Predictions of a model fitted to DFT for possibly hypothetical materials (not calculations).

| compound | space group | case | theory | remark | result |
|---|---|---|---|---|---|
| Sc24Ta3C9N3O20 | R-3m | - | ML-r²SCAN | - | predicted Eg 0.0 eV |
| Rh6NiZn7Hf | Cmmm, No. 65 | - | ML-r²SCAN | - | predicted Eg 0.0 eV |
| NbLiO2 | P63/mmc, No. 194 | H interstitial, at the chemical potential limit most favorable to the defect | ML-r2SCAN with HSE06 band edges | further charges may be stable | formation energy ΔEf with the Fermi level at the center of the bandgap 2.8 eV |
| Ni2TiIn | Fm-3m | - | ML-r²SCAN | without LO-TO splitting | highest Γ-point phonon frequency 223 cm-1 |
| SiAs4Se8 | F-43m, No. 216 | Se-on-As antisite | ML-HSE | further charges may be stable | acceptor ionization energy (0/1−) 0.8 eV |
| CuFeAlO4 | Cc | - | ML-r2SCAN, quasi-harmonic to first order | - | average linear CTE at 300 K (r2SCAN) 7 10⁻⁶/K |
| Y4CuTe3 | R-3m | - | ML-r2SCAN+rVV10 | - | plasma frequency 2.6 eV |
| Mn7V10P2Rh7O50 | P-1 | - | ML-r2SCAN+U | - | heat of formation -2.0 eV per atom |
| Rb2GeI6O18 | R-3, No. 148 | temp. 300 K | ML-r²SCAN | - | isotopically pure lattice thermal conductivity 1.5 W/(m·K) |
| Ni2Ta6SrSe4O14 | Pbcm, No. 57 | O-site Cl | ML-HSE | further charges may be stable | charge-state transition level (1+/0) referenced to the VBM 1.7 eV |
| PdCoO3 | R-3, No. 148 | - | ML-r2SCAN+U | - | predicted Eg 1.3 eV |
| AlNdSrGeO6 | P42/m, No. 84 | - | ML-HSE | 4f levels left out | predicted Eg 5.4 eV |
| Li3SiS4 | P-43m, No. 215 | - | ML-r²SCAN | - | optical permittivity ε_opt 3.8 |
| I-42m Cu2CdGeTe4(001) on Pm-3m SrTiO3(110) | - | - | ML-r2SCAN+rVV10 with HSE06 band edges | - | valence-band offset (film minus the substrate) 2.6 eV |
| a-SiO2/(Al,Yb)Ox/a-HfO2 (Al:Yb = 50:50 in the interlayer) | - | - | ML-r²SCAN | a learned potential made the glass; this method failed a lab check; the HfO2 is largely crystalline | Vt shift -0.08 V |
| single-layer WSSe (Se side down) in contact with Ir(110) | - | - | ML-r2SCAN+rVV10 | - | unrelaxed interfacial cleavage energy 1.5 J m⁻² |